{"compound": "monolayer HfS2 on In(101)", "method": "ML-r2SCAN+rVV10", "unrelaxed work of separation [J/m²]": 0.5}
{"compound": "PdBi2–single-layer ZrNCl interface", "method": "ML-r2SCAN+rVV10", "unrelaxed work of separation [J/m²]": 0.3}